Properties predicted by machine learning for possibly hypothetical materials (not first-principles results)

[ML-r²SCAN] Sr3ZrSe5 (No. 14): CBM effective mass = 1.04 mₑ
[ML-r2SCAN+rVV10] TaMoAs2(10-12) slab (No. 187): workfunction = 4.33 eV
[ML-HSE] zirconium(IV) fluoride (No. 14), S on the F site (remark: further charges may be stable): ε(0/-1) − Ev = 5.22 eV
[ML-r²SCAN] Cs4AgSnWO3F9 (Pm): compression modulus = 28.4 GPa
[ML-r2SCAN+rVV10] 1L-HfSe2/zirconium ditelluride interface: unrelaxed work of adhesion = 0.24 J m-2
[ML-r2SCAN+rVV10] Sc(0001) on HfN(001) (rock salt structure) (remark: this method failed a lab check): ideal work of separation (W_sep) = 2.91 J m-2
[ML-r2SCAN+rVV10 with HSE06 band edges] 1L-WSSe (S side down)/tantalum nitride (100) interface (remark: this method failed a lab check): Ec − EF at the interface = 0.42 eV
[ML-HSE] C10H12CuN6S2 (No. 14): estimated bandgap energy = 3.29 eV